compound  space group  functional  static dielectric constant
InBiS3 (indium bismuth sulfide)  Cmc2_1, #36  ML-r2SCAN and r2SCAN+rVV10  25.7
Sr2VBi2Te4S5  Pnma, #62  ML-r2SCAN and r2SCAN+rVV10  24.4
TiV2O6 (titanium vanadium oxide)  Cm, #8  ML-r2SCAN+U and HSE06  31.3
Ge2Si2O7  C2/c, #15  ML-PBEsol+U  5.96
Ba2SnPoSe2  Pnma, #62  ML-r2SCAN+rVV10 and PBEsol+U  18.6
Ba2ZnIrO6 (barium zinc iridium oxide)  Fm-3m, #225  ML-r2SCAN  26.2
BiMgCoO5 (bismuth magnesium cobalt oxide)  P2_1/c, #14  ML-r2SCAN+U and PBEsol+U  13.1
Ca2GaTaO6  P21/c  ML-r2SCAN+U and HSE06  23.5
BeHgSi2As4  I-4  ML-r2SCANh  13.2
YIn5As6 (yttrium indium arsenide)  Cm, #8  ML-r2SCAN  15.8
Gd8TaNb7O32 (gadolinium tantalum niobium oxide)  C2, #5  ML-r2SCAN and HSE06  22.0
C9H7BrCuN3O2  P-1, #2  ML-r2SCAN  4.96
Mg4Al7InGe4N16  C2  ML-r2SCAN  8.7
LaMoGeO5  Cm  ML-r2SCAN+U and HSE06  13.7
MgZn7Se8  P21/c  ML-r2SCAN  9.3
BCuGa2S4  I-4  ML-r2SCAN  9.7
Li4TbY3O8  P42/mcm  ML-r2SCAN  21.0
C12H15BrN2O2  P2_1/m, #11  ML-r2SCAN+rVV10 and HSE06  3.95
V2Mg2O7  P-1  ML-PBEsol+U  12.6
Ba4Nb2O9  P63/m  ML-r2SCANh  17.7
Fr3NaPt2BiSb3  Pm, #6  ML-r2SCAN  14.8
Mg8Al2Te6S5  P-4m2, #115  ML-r2SCAN and r2SCAN+rVV10  7.3
CaLa2Ta2N6  I4/mmm  ML-r2SCAN  73
MgBeS2  I-42d  ML-r2SCAN  7.1